Ca3P (space group Pnma) was studied in ML-r2SCAN+rVV10, where its elastic anisotropy index Aᵁ equals 0.6. Y2MgMnCoSn2 (space group P-3m1) was studied in ML-r2SCAN, where its stiffness coefficient c13 equals 37 GPa.